1. β-Al1.25In0.25Ga0.5O3/β-(AlxIn1−x)2O3 (x = 0.75) interface, (010) orientation, at the in-plane lattice constant of β-Ga2O3: an ML model of a dielectric-dependent hybrid with spin–orbit coupling (remark: this method failed a lab check) electron barrier from the first layer into the second 0.06 eV
2. BaxSr1−xTiO3 (x = 0.5)/YLuO3 interface, (001) orientation, at the in-plane lattice constant of KNbO3: an ML model of a dielectric-dependent hybrid with spin–orbit coupling (remark: this method failed a lab check) electron barrier from the first layer into the second 3.24 eV
3. BaHfxTi1−xO3 (x = 0.5)/KNbxSb1−xO3 (x = 0.75) interface, (001) orientation, at the in-plane lattice constant of SrGeO3: an ML model of a dielectric-dependent hybrid with spin–orbit coupling (remark: this method failed a lab check) electron barrier from the first layer into the second -1.29 eV
4. β-AlInxGa1−xO3 (x = 0.25)/β-Ga2O3 interface, (010) orientation, at the in-plane lattice constant of β-Al0.5Ga1.5O3: an ML model of a dielectric-dependent hybrid with spin–orbit coupling (remark: this method failed a lab check) electron barrier from the first layer into the second -0.62 eV
5. K0.5Ag0.5Nb0.5Sb0.5O3/Ba0.5Sr0.5ZrO3 on BaSnO3(001): an ML model of a dielectric-dependent hybrid with spin–orbit coupling (remark: this method failed a lab check) electron barrier from the first layer into the second 1.45 eV
6. β-AlxIn1−xGaO3 (x = 0.75)/β-Al0.5In0.25Ga1.25O3 interface, (001) orientation, at the in-plane lattice constant of β-Ga2O3: an ML model of a dielectric-dependent hybrid with spin–orbit coupling (remark: this method failed a lab check) electron barrier from the first layer into the second -0.24 eV
7. PbZrO3/PbHfxSn1−xO3 (x = 0.25) interface, (001) orientation, at the in-plane lattice constant of NdScO3: an ML model of a dielectric-dependent hybrid with spin–orbit coupling (remark: this method failed a lab check) electron barrier from the first layer into the second -0.31 eV
8. β-Al0.5In0.25Ga1.25O3/β-Al1.25Ga0.75O3 on β-AlGaO3(−201): an ML model of a dielectric-dependent hybrid with spin–orbit coupling (remark: this method failed a lab check) electron barrier from the first layer into the second 0.86 eV
9. La0.5Bi0.5Al0.5Sc0.5O3/SrTiO3 interface, (001) orientation, at the in-plane lattice constant of La0.5Bi0.5ScO3: an ML model of a dielectric-dependent hybrid with spin–orbit coupling (remark: this method failed a lab check) electron barrier from the first layer into the second -0.75 eV
10. SrSnO3/SrZrxSn1−xO3 (x = 0.25) interface, (001) orientation, at the in-plane lattice constant of LaScO3: an ML model of a dielectric-dependent hybrid with spin–orbit coupling (remark: this method failed a lab check) electron barrier from the first layer into the second 1.12 eV
11. SrGeO3/CaHfxTi1−xO3 (x = 0.5) interface, (001) orientation, at the in-plane lattice constant of SrTiO3: an ML model of a dielectric-dependent hybrid with spin–orbit coupling (remark: this method failed a lab check) electron barrier from the first layer into the second 2.59 eV
12. PbHfxSn1−xO3 (x = 0.75)/NaSbO3 interface, (001) orientation, at the in-plane lattice constant of PbSnO3: an ML model of a dielectric-dependent hybrid with spin–orbit coupling (remark: this method failed a lab check) electron barrier from the first layer into the second -2.08 eV
13. β-Al1.25In0.5Ga0.25O3/β-(AlxGa1−x)2O3 (x = 0.25) interface, (010) orientation, at the in-plane lattice constant of β-Al0.5In0.5GaO3: an ML model of a dielectric-dependent hybrid with spin–orbit coupling (remark: this method failed a lab check) electron barrier from the first layer into the second -0.04 eV
14. NaSbO3/LaxY1−xGaO3 (x = 0.5) interface, (001) orientation, at the in-plane lattice constant of KNbO3: an ML model of a dielectric-dependent hybrid with spin–orbit coupling (remark: this method failed a lab check) electron barrier from the first layer into the second 3.31 eV
15. LaGa0.75Sc0.25O3/SrSnO3 on PbZrO3(001): an ML model of a dielectric-dependent hybrid with spin–orbit coupling (remark: this method failed a lab check) electron barrier from the first layer into the second -2.66 eV
16. AgNbO3/Sr0.5Pb0.5Sn0.75Ti0.25O3 on K0.5Na0.5Ta0.5Nb0.5O3(001): an ML model of a dielectric-dependent hybrid with spin–orbit coupling (remark: this method failed a lab check) electron barrier from the first layer into the second 1.72 eV
17. KNbO3/La0.5Y0.5ScO3 on LaScO3(001): an ML model of a dielectric-dependent hybrid with spin–orbit coupling (remark: this method failed a lab check) electron barrier from the first layer into the second 3.17 eV
18. Ca0.5Pb0.5Zr0.75Sn0.25O3/LaAl0.5Y0.5O3 on BaSnO3(001): an ML model of a dielectric-dependent hybrid with spin–orbit coupling (remark: this method failed a lab check) electron barrier from the first layer into the second 1.25 eV
19. β-AlGaO3/β-Al0.75In0.5Ga0.75O3 interface, (010) orientation, at the in-plane lattice constant of β-Al0.5Ga1.5O3: an ML model of a dielectric-dependent hybrid with spin–orbit coupling (remark: this method failed a lab check) electron barrier from the first layer into the second -1.24 eV
20. SrGeO3/BaxSr1−xTiO3 (x = 0.5) interface, (001) orientation, at the in-plane lattice constant of PbTiO3: an ML model of a dielectric-dependent hybrid with spin–orbit coupling (remark: this method failed a lab check) electron barrier from the first layer into the second 1.24 eV
21. PbHfO3/CaZrxTi1−xO3 (x = 0.75) interface, (001) orientation, at the in-plane lattice constant of LaScO3: an ML model of a dielectric-dependent hybrid with spin–orbit coupling (remark: this method failed a lab check) electron barrier from the first layer into the second 0.36 eV
22. KTaxNb1−xO3 (x = 0.5)/KNbO3 interface, (001) orientation, at the in-plane lattice constant of LaInO3: an ML model of a dielectric-dependent hybrid with spin–orbit coupling (remark: this method failed a lab check) electron barrier from the first layer into the second -0.30 eV
23. KTa0.5Nb0.5O3/SrZrO3 on CaZr0.75Ti0.25O3(001): an ML model of a dielectric-dependent hybrid with spin–orbit coupling (remark: this method failed a lab check) electron barrier from the first layer into the second 2.23 eV
24. β-Al1.5In0.25Ga0.25O3/β-AlInxGa1−xO3 (x = 0.25) interface, (010) orientation, at the in-plane lattice constant of β-Al1.5In0.25Ga0.25O3: an ML model of a dielectric-dependent hybrid with spin–orbit coupling (remark: this method failed a lab check) electron barrier from the first layer into the second -0.37 eV